Rough figures, taken from calculations and perturbed at random

cubic diamond (C), (V_C + B_C) complex by approximate HSE06 -> (0/1+) CTL above the VBM 0.28 eV
wurtzite AlN in P63mc, O on N's site next to Si on Al's site by approximate HSE06 -> acceptor ionization energy (1-/0) 5.94 eV
baddeleyite-type HfO2, (Sn_Hf + Lu_Hf) complex by approximate HSE06 -> acceptor ionization energy (1-/0) 0.27 eV
α-Al2O3 in R-3c, (Zr_Al + Y_Al) complex by approximate HSE06 -> (0/1+) CTL above the VBM 5.89 eV
HfSiO4 in I41/amd, (P_Si + N_O) complex by approximate HSE06 (remark: N_O–P_Si(-4) has rearranged away from the named sites; some electrons of N_O–P_Si(-4) may be the host's own) -> (4-/2-) CTL above the VBM 7.14 eV
hexagonal La2O3 in P-3m1, (Zr_La + Ge_La) complex by approximate HSE06 (remark: Ge_La–Zr_La(0) has rearranged away from the named sites; the host may rearrange around Ge_La–Zr_La(0)) -> (0/2+) CTL above the VBM 3.35 eV
rutile SnO2 in P42/mnm, (In_Sn + Ga_Sn) complex by approximate HSE06 (remark: the host may rearrange around Ga_Sn–In_Sn(0)) -> acceptor ionization energy (1-/0) 1.39 eV
zinc-blende SiGe, (V_Si + B_Si) complex, an ordered alloy by approximate HSE06 (remark: B_Si–v_Si(+1) can rearrange into a lower defect; B_Si–v_Si can rearrange into a lower defect) -> (0/1+) CTL above the VBM -0.15 eV
HfZrO4 in Pc, (W_Hf + Mg_Hf) complex, an ordered alloy by approximate HSE06 -> (0/1+) CTL above the VBM 1.39 eV
cuprite Cu2O, (H_i + H_i) complex by approximate HSE06 (remark: the host may rearrange around H_i–H_i(-2)) -> (2-/0) CTL above the VBM 2.06 eV
bixbyite In2O3 in Ia-3, (N_O + Hf_In) complex by approximate HSE06 (remark: Hf_In–N_O(+5) has rearranged away from the named sites; Hf_In–N_O(+5) may not be converged; Hf_In–N_O(+3) has rearranged away from the named sites) -> (3+/5+) CTL above the VBM 0.73 eV
wurtzite GaN in P63mc, (Li_Ga + Li_Ga) complex by approximate HSE06 (remark: the host may rearrange around Li_Ga–Li_Ga(-1)) -> (3-/1-) CTL above the VBM 1.86 eV